Neural-network predictions for possibly hypothetical materials (not calculations):

| Formula | Theory | Remark | Valence band offset ΔE_v (positive if lower in the second layer) [eV] |
|---|---|---|---|
| In0.3125Ga0.6875As0.375P0.625/GaAs on In0.375Ga0.625P(001) | ML-HSE06 + spin-orbit coupling | this method failed a lab check | -0.25 |
| interface of Ge with In₀.₆₈₇₅Ga₀.₃₁₂₅As₀.₃₁₂₅P₀.₆₈₇₅ on a (001) Si₀.₅Ge₀.₅ substrate | ML-HSE06 + spin-orbit coupling | this method failed a lab check | 0.69 |